compound & space group & functional & predicted energy gap [eV] \\
\hline
rhombohedral Ru$_{2}$(SO$_{4}$)$_{3}$ & R-3 & ML-DFT-HSE06 & 2.7 \\
Fr2MgFe(CN)6 & Fm-3m & ML-DFT-HSE06 & 5.9 \\
monoclinic Sr$_{2}$Ge$_{3}$O$_{8}$ & C2/m & ML-DD-RSH-CAM & 6.4 \\
monoclinic C$_{12}$H$_{20}$N$_{2}$O$_{2}$S & P2$_{1}$ & ML-DFT-HSE06 & 5.3 \\
orthorhombic TlGaO$_{2}$ & P2$_{1}$2$_{1}$2$_{1}$ & ML-DD-r2SCANH with spin-orbit coupling & 3.8 \\
tetragonal NaCdPS$_{4}$ & I-4 & ML-DFT-HSE06 & 3.9 \\
monoclinic YAl$_{3}$N$_{4}$ & Cm & ML-GW (G₀W₀@r2SCAN) & 4.0 \\
BaNa3Ni4O12 & Im-3 & ML-DFT-HSE06 & 0.0 \\
orthorhombic MgCd$_{2}$TeS$_{2}$ & Cmc2$_{1}$ & ML-DFT-HSE06 & 2.5 \\
orthorhombic K$_{6}$Li$_{3}$La$_{4}$Th$_{4}$Sb$_{9}$O$_{41}$ & Pnma & ML-DFT-HSE06 & 4.0 \\
tetragonal Mn$_{3}$SnGeTe$_{5}$ & I4$_{1}$/amd & ML-DFT-HSE06 & 0.2 \\
cubic Rb$_{2}$TlYbF$_{6}$ & Fm-3m & ML-DFT-HSE06 & 4.6 \\